Estimates, from a fitted model

Columns: ML-estimated coefficient of thermal conductivity [W/(cm K)]; ML-estimated formation enthalpy per atom [eV/atom]
Al0.81B0.19N = 0.116 -1.51
InCu3S4 = 0.088 -0.45
CoMnTm = 0.0433 -0.23
SrGaGeF = 0.0230 -1.80
Mo3Sb2.1As4.9 = 0.070 -0.21
RbAlS2 = 0.0166 -1.57
Nd0.21In0.79N = 0.112 -0.42
LiBiSe2 = 0.0081 -0.73
Na2S0.9O0.1 (Fm-3m) = 0.0448 -1.25
TlCrTe2 = 0.0107 -0.38
Ba4YbCeTi3S13 = 0.0052 -2.07
Sb3Mo2 = 0.054 -0.12
Eu2CdSb2 = 0.0096 -0.97
ordered Rb0.2Na1.8S = 0.0288 -1.28
MgBe3H8 = 0.085 -0.11
YbMg2Pb2 = 0.088 -0.39